Estimated by a model fitted to DFT

diamond, P occupying one C site in the first coordination shell of Ti occupying one C site | ML-predicted HSE06 | binding energy (positive if they attract) (P_C(0) + Ti_C(0) → P_C–Ti_C(0)) -0.01 eV
polar orthorhombic HfO2, In_Hf with a neighbouring V_Hf carrying total charge -5 | surrogate HSE06 | migration energy 2.49 eV
InGaZnO4 [P2/m], iron replacing a zinc atom paired with a missing oxygen atom, an ordered alloy | surrogate HSE06 | binding energy (positive if they attract) (Fermi level at mid-gap) -0.44 eV
alpha-quartz SiO2 [P3221], Cu atom at an interstitial site beside Ge replacing a Si atom | estimated HSE06 | association energy for Ge_Si(0) + Cu_i(-1) → Ge_Si–Cu_i(-1) 1.75 eV
α-Al2O3, Be replacing an Al atom next to a Li atom occupying an Al site | estimated HSE06 (remark: shallow levels aren't counted) | CBM-referenced depth of ε(-1/-2) 6.28 eV
hafnon, HfSiO4, Mo_int [+1] | ML-estimated r2SCAN | migration barrier 1 eV
β-Si3N4, complex of one O atom in place of a host N atom and Na at an interstitial site at nearest-neighbour separation | ML-HSE06 | fixed-charge binding energy (q = 0) 1.42 eV
3C-SiC, complex of a missing Si atom and an extra, interstitial Cu atom | estimated HSE06 | binding energy (positive if they attract) (v_Si(0) + Cu_i(+1) → v_Si–Cu_i(+1)) 1.9 eV
silicon, Al_Si-Na_i pair | ML-estimated HSE06 | complex binding energy with E_F at the conduction band's bottom 0.57 eV
monoclinic ZrO2, Hf at a site normally held by Zr and Cl at a site normally held by O on neighbouring sites | surrogate HSE06 | binding energy (positive if they attract) (Cl_O(+1) + Hf_Zr(0) → Cl_O–Hf_Zr(+1)) 0 eV
bixbyite In2O3, nearest-neighbor pair of P substituting for In and Be in place of one In atom | ML-predicted HSE06 | binding energy evaluated at the host's own trapped hole's level 0.62 eV
wurtzite GaN, 1NN complex of Al on the Ga sublattice with the Nb_Ga substitutional defect | estimated HSE06 | binding energy of the complex formed via Al_Ga(0) + Nb_Ga(+1) → Al_Ga–Nb_Ga(+1) 0.03 eV
fluorite CaF2, complex of Lu substituting for Ca and a Cr_i interstitial | ML-predicted HSE06 (remark: shallow levels aren't counted) | ε(0/-1) − E_V 9.16 eV
zinc-blende ZnS [F-43m], F in place of one S atom paired with Si substituting for S | ML-predicted HSE06 (remark: shallow levels aren't counted) | E(+3/+1) − E_VBM 0.06 eV
zinc-blende GaP, Sb(i) carrying total charge +3 | ML-r2SCAN | rate-limiting migration barrier 1.6 eV
diamond-cubic Ge [Fd-3m], complex of a single Fe interstitial and substitutional P on the Ge site at nearest-neighbour separation | ML-predicted HSE06 | energy gain upon P_Ge(+1) + Fe_i(0) → P_Ge–Fe_i(+1) 0.06 eV
orthorhombic NiSi, Ni-site K with an adjacent Ni vacancy | ML-estimated r2SCAN | energy barrier for diffusion (excluding formation) 2.63 eV
anatase TiO2, -3 state of substitutional Ta on the Ti sublattice diffusing with a Ti vacancy | ML-r2SCAN | long-range migration barrier 2.93 eV
β-Ga2O3, 1NN complex of K at an interstitial site with a single Si atom replacing Ga | ML-HSE06 | binding energy with the Fermi level at mid-gap -0.36 eV
zinc-blende ZnSe [F-43m], silver replacing a zinc atom next to aluminum at a zinc site | ML-estimated HSE06 (remark: shallow levels aren't counted) | charge transition level (+1/0) below the conduction band minimum 2.3 eV
BN [P63/mmc], vacancy-mediated selenium diffusion, hexagonal, on N's site, paired with a vacancy of N, charge 0 | ML-r2SCAN | migration barrier 5.81 eV
rhombohedral LaAlO3, P on Al's site next to P on O's site | estimated HSE06 (remark: shallow levels aren't counted) | ε(+7/+5) above the valence band maximum 1.11 eV
litharge-type SnO, complex of As substituting for Sn and a Ga_Sn substitution | surrogate HSE06 | binding energy (positive if they attract) (As_Sn(+1) + Ga_Sn(-1) → As_Sn–Ga_Sn(0)) 0.31 eV
wurtzite AlN [P63mc], Sc_Al substitutional defect and a single Zr atom replacing Al side by side | ML-HSE06 | charge-conserving binding energy for Sc_Al(0) + Zr_Al(+1) → Sc_Al–Zr_Al(+1) 0.01 eV